Estimated by a model fitted to DFT

P6/mmm BaAg5(0001) on Pm-3m YPt3(111) by estimated r2SCAN+rVV10 → work of interfacial separation 2.5 J m⁻²
CuZn(110)/BeO(10−10) (wurtzite structure) interface by estimated r2SCAN+rVV10 (remark: this method failed a lab check: a work of adhesion's change between two substrates) → work of separation (WoS) 0.66 J m⁻²
WSi2(101) on top of ThSe(100) by estimated r2SCAN+rVV10 → work of interfacial separation 2.44 J m⁻²
Pm-3m SrMg(110) on P-6m2 LiPd(10-10) by estimated r2SCAN+rVV10 → work of interfacial separation 2.41 J m⁻²
Au(111)/Nb2O5(100) (B-type pentoxide structure) interface by estimated r2SCAN+rVV10 (remark: this method failed a lab check: a work of adhesion's change between two substrates) → work of separation (WoS) 0.62 J m⁻²
Re(10-10) on top of OsAl2(001) by estimated r2SCAN+rVV10 (remark: this method failed a lab check: work of separation) → work of interfacial separation 3.85 J m⁻²
hexagonal Co(10-10) on top of Ta2N(10-10) by estimated r2SCAN+rVV10 → work of interfacial separation 4.01 J m⁻²
Yb3Si5(10-11) on top of BaAgSb(10-10) by estimated r2SCAN+rVV10 (remark: this method failed a lab check: work of separation) → work of interfacial separation 0.98 J m⁻²
ZrRu(110) on top of YBO3(100) by estimated r2SCAN+rVV10 (remark: this method failed a lab check: work of separation) → work of interfacial separation 1.78 J m⁻²
tetragonal BaTiO3(110) on top of PrOBr(001) by estimated r2SCAN+rVV10 → work of interfacial separation 0.52 J m⁻²
HoTe(100) on top of Co2Al9(001) by estimated r2SCAN+rVV10 → work of interfacial separation 1.76 J m⁻²
RuAl(100) on top of ScAuSn(100) by estimated r2SCAN+rVV10 (remark: this method failed a lab check: work of separation) → work of interfacial separation 3.76 J m⁻²
RbTmO2(10-14) on top of Si(111) by estimated r2SCAN+rVV10 → work of interfacial separation 1.45 J m⁻²
YRh2(110) on top of Ni3P(100) by estimated r2SCAN+rVV10 → work of interfacial separation 3.57 J m⁻²
P63mc InN(11-20) on Pm-3m CsAu(110) by estimated r2SCAN+rVV10 → work of interfacial separation 0.66 J m⁻²
NbP(001) on top of XeF2(101) by estimated r2SCAN+rVV10 (remark: this method failed a lab check: work of separation) → work of interfacial separation 4.79 J m⁻²
P42/mnm ZnF2(101) on Pnma NdBO3(011) by estimated r2SCAN+rVV10 → work of interfacial separation 1.18 J m⁻²
Pmmn RuB2(110) on P-4m2 Si3Ge(112) [diamond structure (110)] by estimated r2SCAN+rVV10 (remark: this method failed a lab check: work of separation) → work of interfacial separation 3.06 J m⁻²
C2/c Pd5B2(201) on Immm Li2PdO2(011) by estimated r2SCAN+rVV10 (remark: this method failed a lab check: work of separation) → work of interfacial separation 1.29 J m⁻²
NdTe(100) on top of Ag2F(10-10) by estimated r2SCAN+rVV10 → work of interfacial separation 1.95 J m⁻²
Pm-3m YZn(111) on I4/mcm Ta5Si3(110) by estimated r2SCAN+rVV10 → work of interfacial separation 3.32 J m⁻²
In(101) on top of Ba3V2O8(01-15) by estimated r2SCAN+rVV10 (remark: this method failed a lab check: work of separation) → work of interfacial separation 0.61 J m⁻²
Mg(10-10) on top of ZrB12(100) by estimated r2SCAN+rVV10 → work of interfacial separation 2.7 J m⁻²
MoC(10-10) on top of CsCl(100) by estimated r2SCAN+rVV10 (remark: this method failed a lab check: work of separation) → work of interfacial separation 0.36 J m⁻²
TaB2(0001) on top of YGa2(10-11) by estimated r2SCAN+rVV10 → work of interfacial separation 3.73 J m⁻²
Os(0001)/Li3PO4(110) (lithiophosphate structure) interface by estimated r2SCAN+rVV10 (remark: this method failed a lab check: a work of adhesion's change between two substrates) → work of separation (WoS) 0.79 J m⁻²
SrMoO4(001) on top of BeSe(100) by estimated r2SCAN+rVV10 → work of interfacial separation 1.18 J m⁻²
HfB2(11-20) on top of Sr2Sn(001) by estimated r2SCAN+rVV10 (remark: this method failed a lab check: work of separation) → work of interfacial separation 1.85 J m⁻²
Pbam Ca2SnO4(111) on F-43m GaP(110) by estimated r2SCAN+rVV10 → work of interfacial separation 0.93 J m⁻²
TaN(11-20) [P-6m2] on top of hexagonal GaN(11-20) by estimated r2SCAN+rVV10 (remark: this method failed a lab check: work of separation) → work of interfacial separation 2.85 J m⁻²
R-3m Sb2Te2Se(0001) on F-43m BP(111)B by estimated r2SCAN+rVV10 → work of interfacial separation 0.36 J m⁻²
R-3 MgPSe3(0001) on R-3m KPrO2(0001) by estimated r2SCAN+rVV10 → work of interfacial separation 0.35 J m⁻²